ML estimates for known or invented materials (not first-principles results)

When Rh4BaS8 (No. 12) (for T = 300 K) is calculated with ML-r²SCAN, the lattice thermal conductivity κ_l in the absence of isotopic disorder is 6.4 W/mK.